Machine-learning estimates, not calculations

ZrSiSe(001) grown on LiF(100) was studied in estimated r2SCAN+rVV10 (remark: this method failed a lab check: work of separation), where its separation work equals 0.3 J m⁻². Within estimated r2SCAN+rVV10, P63/mmc Pt2B(10-10) on Im-3m V(110) is found to have a separation work of 5.5 J m⁻². Within estimated r2SCAN+rVV10, V₆Si₅(010) grown on Ca(100) is found to have a separation work of 2.1 J m⁻². Within estimated r2SCAN+rVV10, Cmcm InBr(010) on P21/m TiS3(001) is found to have a separation work of 0.3 J m⁻². Fd-3m LiGa(111) on Fm-3m CaTe(100) was studied in estimated r2SCAN+rVV10 (remark: this method failed a lab check: work of separation), where its separation work equals 0.4 J m⁻². YRh₂(100) grown on YP(100) was studied in estimated r2SCAN+rVV10, where its separation work equals 2.1 J m⁻². Pa-3 PdSb2(110) on Pm-3m MgPd(110) was studied in estimated r2SCAN+rVV10, where its separation work equals 2 J m⁻². Within estimated r2SCAN+rVV10, Sc(0001) on X2 oxyorthosilicate-type Y₂SiO₅(001) (remark: this method failed a lab check: a work of adhesion's change between two substrates) is found to have an ideal work of separation (W_sep) of 1.6 J m⁻². Sn(110) grown on W₂B(101) was studied in estimated r2SCAN+rVV10, where its separation work equals 3 J m⁻². Within estimated r2SCAN+rVV10, PtIn₂(111) grown on LuS(100) is found to have a separation work of 1.3 J m⁻². Fd-3m ZrMo2(111) on Fd-3m SrPd2(111) was studied in estimated r2SCAN+rVV10, where its separation work equals 3.8 J m⁻². P-3m1 CaCd2Sb2(0001) on R-3m BaSiF6(11-20) was studied in estimated r2SCAN+rVV10, where its separation work equals 0.3 J m⁻².